# Estimates from a network trained on simulations (not first-principles results)

1. Ca₃TaCu₃O₈ (calcium tantalum copper oxide) in P6₃/mmc: ML-r2SCAN elastic shear modulus 36.2 GPa
2. Y5Mo2O12 in C2: ML-r²SCAN+U and HSE06 static dielectric constant ε_0 15.9
3. monolayer germanium selenide on a cadmium(101̄0) electrode: ML-r²SCAN+rVV10 with HSE06 band edges (remark: this method failed a lab check) electron barrier height 0.76 eV
4. Hf₇Zr₈WO₃₂ (hafnium zirconium tungsten oxide) in I4̄2m: ML-r2SCAN elastic shear modulus 63 GPa
5. Cs₆BaCl₈ (cesium barium chloride) in R3̄: ML-r²SCAN+rVV10 electron effective mass 0.47 m_e
6. platinum (Pt), dilute S dopant: ML-r2SCAN E_sol relative to the pure solute element 1.76 eV
7. SrSnTe₂ (strontium tin telluride) in C2/m, (510) facet, from the bulk band edges: ML-HSE06 ionisation energy 4.34 eV
8. monolayer bismuth oxyiodide on a rhodium(100) electrode: ML-r²SCAN+rVV10 with HSE06 band edges (remark: this method failed a lab check) electron barrier height -0.39 eV
9. SrGa₃B₄O₁₂ in R32: ML-r2SCAN elastic shear modulus 65 GPa
10. interface of SiSn (Sn content 3.125%) with SiGe (Ge content 71.875%), (001) orientation, at the in-plane lattice constant of GaAs: ML-HSE06 + SOC (remark: this method failed a lab check) valence-band offset (Si₀.₉₆₈₇₅Sn₀.₀₃₁₂₅ minus Si₀.₂₈₁₂₅Ge₀.₇₁₈₇₅) -0.33 eV
11. Nb₂RuSi₂ (niobium ruthenium silicide) in C2/m: ML-r2SCAN estimated bandgap energy 0.00 eV
12. YLa₃S₄ (yttrium lanthanum sulfide) in P6₃/mmc: ML-r²SCAN+rVV10 estimated bandgap energy 0.00 eV
13. aluminum antimonate (AlSbO₄) in C2/c, Oᵢ: ML-HSE06 (remark: further charges may be stable) (+1/0) thermodynamic transition level above the valence band edge 1.44 eV
14. gadolinium oxyfluoride (GdOF) in R3̄m, V_F: ML-HSE06 (remark: further charges may be stable) (+1/0) thermodynamic transition level above the valence band edge 4.95 eV
15. cadmium(0001)–zinc blende-type boron nitride (110) interface: ML-r²SCAN+rVV10 with HSE06 band edges electron barrier height 1.84 eV
16. monolayer palladium diselenide on a silver(111) electrode: ML-r²SCAN+rVV10 with HSE06 band edges (remark: this method failed a lab check) electron barrier height 0.72 eV
17. a-Ge-Te-Se-As (21 at.% Te, 17 at.% Se and 16 at.% As, balance Ge): ML-r²SCAN with HSE06's shift (remark: a learned potential made the glass; this method failed a lab check) estimated band gap energy by the Tauc method 0.49 eV
18. Cs₂Te₂ (cesium telluride) in P6̄2m: ML-r²SCAN+rVV10 elastic shear modulus 5.1 GPa
19. Sc₄ZnS₂ (scandium zinc sulfide) in Cmcm: ML-r2SCAN B_0 89 GPa
20. V₁₆FeSi₇O₅₆ in P1̄: ML-r2SCAN elastic shear modulus 38.9 GPa
21. ordered BaBr₁.₅Cl₆.₅ (11̄1) in P1̄: ML-r2SCAN ionisation energy 7.01 eV
22. amorphous ZrO₁.₂₂N₀.₅₂/gallium antimonide: ML-r²SCAN with hybrid band edges (remark: a learned potential made the glass; this method failed a lab check) conduction-band offset (Zr₁O₁.₂₂N₀.₅₂ minus GaSb) 1.15 eV
23. interface of InGaAs (In content 50%) with AlGaP (Al content 56.25%), (001) orientation, at the in-plane lattice constant of GaP: ML-HSE06 + SOC (remark: this method failed a lab check) conduction-band offset (Al₀.₅₆₂₅Ga₀.₄₃₇₅P minus In₀.₅Ga₀.₅As) 0.23 eV
24. lutetium pyrosilicate (Lu₂Si₂O₇) in P4₃2₁2, Bᵢ: an ML model of the study of a defect (r²SCAN, against HSE06's band edges) (remark: further charges may be stable) E_f(defect) at E_F = (E_V + E_C)/2 for the most favorable chemical potentials 2.94 eV